| compound | space group | method | imaginary part of the interband dielectric function at 5 eV |
|---|---|---|---|
| Rh₃TaLa₂Si₄ | No. 115 | ML-DFT-r2SCAN | 8.6 |
| BaAgYCa | No. 216 | ML-DFT-r2SCAN | 3.41 |
| Au₃Ni₁₀Co₃Al₁₄Li₂ | No. 164 | ML-DFT-r2SCAN | 8.40 |
| Hf2Pt4SnGe3 | P-4m2 | ML-DFT-r2SCAN | 9.8 |
| NiTiZr | No. 63 | ML-DFT-r2SCAN | 9.1 |
| NbLaSb₄ | No. 8 | ML-DFT-r2SCAN | 11.1 |
| Pt₂Mg₄Y | No. 136 | ML-DFT-r2SCAN | 4.60 |
| SrGa2Al3 | C2/m | ML-DFT-r2SCAN | 4.02 |
| Ga₃ZnPt₁₂ | No. 123 | ML-DFT-r2SCAN | 6.62 |
| InSm₂Te | No. 166 | ML-r2SCAN+rVV10 | 7.60 |
| Pd₃VTb₄ | No. 123 | ML-DFT-r2SCAN | 8.24 |
| Al₄Au₄Sr₃ | No. 7 | ML-DFT-r2SCAN | 4.84 |
| InCa₂B₂ | No. 65 | ML-DFT-r2SCAN | 4.37 |
| LaNi5Si3 | Cmcm | ML-DFT-r2SCAN | 7.86 |
| Ga₂PdLa | No. 63 | ML-DFT-r2SCAN | 8.34 |
| In₃Zr₅ | No. 69 | ML-DFT-r2SCAN | 8.6 |
| RhIrYGe₂ | No. 119 | ML-DFT-r2SCAN | 8.6 |
| Au₂Ag₄Ge | No. 12 | ML-DFT-r2SCAN | 4.63 |
| In₂Zn₃V₆Nb₄ | No. 160 | ML-DFT-r2SCAN | 9.5 |
| Cu₆Zn₄LaBa | No. 123 | ML-DFT-r2SCAN | 5.04 |
| CoAl₃La₉Te₁₁ | No. 99 | ML-r2SCAN+rVV10 | 9.8 |
| ZnCoY₂ | No. 123 | ML-DFT-r2SCAN | 7.27 |
| AlZn₂MgLa | No. 119 | ML-DFT-r2SCAN | 6.96 |
| InHf₂N | No. 63 | ML-DFT-r2SCAN | 8.07 |
| Cu₃AcLi₂ | No. 160 | ML-DFT-r2SCAN | 4.02 |
| Ti3SbN | Pm-3m | ML-DFT-r2SCAN | 9.6 |
| AgBi3 | Cmcm | ML-DFT-r2SCAN | 4.04 |
| BaSrAl₄Ge₄Au₄ | No. 123 | ML-DFT-r2SCAN | 6.27 |
| Zn3Ni2IrSn3 | P-62m | ML-DFT-r2SCAN | 9.8 |
| Pt₃Mg₂Ca | No. 191 | ML-DFT-r2SCAN | 4.48 |
| ScMn2Si2 | I4/mmm | ML-DFT-r2SCAN | 8.46 |
| SnIr₃Mo₂ | No. 123 | ML-DFT-r2SCAN | 12.4 |